| compound | symmetry | case | functional | frequency below which phonons contribute 90% of κ_L [cm⁻¹] |
|---|---|---|---|---|
| BaCa(O2)2 | P21/c, #14 | at 300 K | ML-DFT-r2SCAN | 205 |
| indium iron chromium oxide In3Fe3Cr2O12 | Ia-3d, #230 | at 300 K | ML-r²SCAN+U | 216 |
| strontium cobalt carbide Sr2CoC4 | P-1, #2 | at 300 K | ML-DFT-r2SCAN | 141 |
| magnesium manganese aluminum oxide MgMnAl2O5 | Pnma, #62 | at 300 K | ML-r²SCAN+U | 266 |
| PtSiO4 | C2/m, #12 | at 300 K | ML-r²SCAN+U | 221 |
| aluminum ruthenium vanadium oxide Al2RuVO6 | P1, #1 | at 300 K | ML-r²SCAN+U | 228 |
| strontium nickel oxide SrNi2O4 | P21/m, #11 | at 300 K | ML-r²SCAN+U | 256 |
| PbFCl-type NdSeF | - | at 300 K | ML-DFT-r2SCAN | 164 |
| Mg3Te2PbSe2 | P-3, #147 | at 300 K | ML-r²SCAN+rVV10 | 109 |
| InSbO4 | C2/c, #15 | at 300 K | ML-DFT-r2SCAN | 217 |
| spinel MgSc2Te4 | - | at 300 K | ML-DFT-r2SCAN | 80 |
| zinc fluoride ZnF2 | P42/mnm, #136 | at 300 K | ML-DFT-r2SCAN | 213 |
| ScF3 | Cmcm | at 300 K | ML-DFT-r2SCAN | 324 |
| MnTe6O13 | R-3, #148 | at 300 K | ML-r²SCAN+U | 134 |
| cesium aluminum telluride CsAlTe2 | P63/mmc, #194 | at 300 K | ML-r²SCAN+rVV10 | 127 |
| silver cobalt fluoride AgCo2F5 | Cmcm, #63 | at 300 K | ML-DFT-r2SCAN | 233 |